ML-r2SCAN predicts that CaSeO3 (P21/m) has a static permittivity of 10.7.
ML-r²SCAN+rVV10 gives a ZnGaSbS(112̄0) slab (R3m, No. 160) an ionization potential of 5.02 eV.
ML-r²SCAN+rVV10 predicts that single-layer PtTe₂ in contact with Nb₂CS₂ has a unrelaxed work of separation of 0.36 J/m².
ML-r²SCAN+rVV10 gives bilayer VIrS4 (remark: this method failed a lab check) a work of separation of 0.364 J/m².
ML-r²SCAN+rVV10 predicts that Lu₂O₃(110) [Ia3̄] deposited on K₃AuO(110) [Pm3̄m], fit 2 (remark: this method failed a lab check) has a work of separation of 1.16 J/m².
ML-r2SCAN predicts that a Pt₃Sb gate electrode on a-ZrO₂ (remark: a learned potential made the glass; this method failed a lab check) has an effective work function of 4.85 eV.
ML-r²SCAN with HSE06 band edges predicts that SiGe(001) with a ReO₃ overlayer (remark: this method failed a lab check) has an electron barrier of 0.76 eV.
ML-r²SCAN+rVV10 predicts that amorphous silicon-selenium-oxygen (4 at.% Si, 30 at.% Se and 66 at.% O) (remark: a learned potential made the glass) has a density of 4.01 g/cm³.
ML-r2SCAN gives a La₂Ho₃V₅B₂₀(112̄1) slab (P6/mmm, No. 191) a work function of 3.58 eV.
ML-r2SCAN predicts that ScNiAs (P6₃/mmc, No. 194) has a resistivity at 300 K of 35.2 μΩ cm.
ML-r2SCAN gives Zr₅Si₂Sb (I4/mcm, No. 140) an energy of formation of -0.87 eV per atom.
ML-r²SCAN with HSE06 band edges predicts that Al on Zn's site in ZnGeP2 (I-42d) (in the growth that favours it most) (remark: further charges may be stable) has a formation energy with Fermi level in mid gap of 0.33 eV.